| Crystal | Method | Remark | Zero-frequency dielectric constant |
|---|---|---|---|
| non-crystalline 29In2O3–41.3TeO2–29.7SiO2 (mol%) | ML-r²SCAN | a learned potential made the glass | 13 |
| non-crystalline 64.8HfO2–13.6Al2O3–21.6ZrO2 (mol%) | ML-r²SCAN | a learned potential made the glass | 18 |